Within ML-DFT-r2SCAN, Hf₂Zn₁₇ intermetallic (R3̄m, No. 166) is found to have an energy width ΔE of the hyperbolic window of 0.000 eV.
Within ML-r²SCAN+U, the (110) surface of RaVOF4 (Fdd2) (from the bulk band edges) is found to have an E_vac − E_CBM of 3.82 eV.
Within ML-r²SCAN shifted to the HSE06 gap, magnesium calcium chloride (MgCaCl₆) (R3̄, No. 148) is found to have a RI at 589 nm (polarization ⊥ c) of 1.77.
BaY2F8 (C2/m) was studied in ML-DFT-r2SCAN, where its phonon free energy at 600 K equals -98 meV atom⁻¹.
Within ML-DFT-r2SCAN, platinum zinc boride (Pt₅ZnB₂) (Immm, No. 71) is found to have a universal anisotropy index A^U of 2.39.
strontium titanium tin oxide (Sr₄Ti₃SnO₁₂) (P1̄, No. 2) was studied in ML-DFT-r2SCAN, where its phonon free energy at 298 K equals 28 meV atom⁻¹.
La₂TeIrPt₂RhAu₄ (P2/m, No. 10) was studied in ML-DFT-r2SCAN, where its VLT (10 nm film) equals 23.5 %.
MgMoIr₆ intermetallic (P6̄m2, No. 187) was studied in ML-DFT-r2SCAN, where its lowest Drude plasma frequency equals 4.04 eV.
Within ML-DFT-r2SCAN, WNb₉ intermetallic (P4/mmm, No. 123) is found to have an E_coh (SOC) of 6.51 eV atom⁻¹.
Within ML-r²SCAN+rVV10, cesium potassium lutetium iodide (Cs₂KLuI₆) (Fm3̄m, No. 225) is found to have a splitting of the top two valence bands of 0.000 eV.
NbV₄Sc intermetallic (F4̄3m, No. 216) was studied in ML-DFT-r2SCAN (remark: probably metallic, and in good metals electrons carry most of the heat), where its lower limit of lattice thermal conductivity equals 0.762 W/mK.
Within ML-DFT-r2SCAN, lithium molybdenum phosphide (Li₂MoP₈) (P2₁/c, No. 14) is found to have a modulus of elasticity of 77 GPa.
Pb₆GeTeO₁₀ (C222₁, No. 20) was studied in ML-DFT-r2SCAN, where its me*[001] equals 0.62 m_e.
Within ML-r²SCAN+U+rVV10, bobjonesite (VO(SO₄)·3H₂O) is found to have a predicted smallest direct band-gap energy Eg,dir of 2.57 eV.
Within ML-DFT-r2SCAN, Mg₅Ag intermetallic (Ccce, No. 68) is found to have a lowest Drude plasma frequency of 6.27 eV.
Cd₈PSe₈S₂ (Pmm2, No. 25) was studied in ML-r²SCAN+rVV10, where its C12 equals 32 GPa.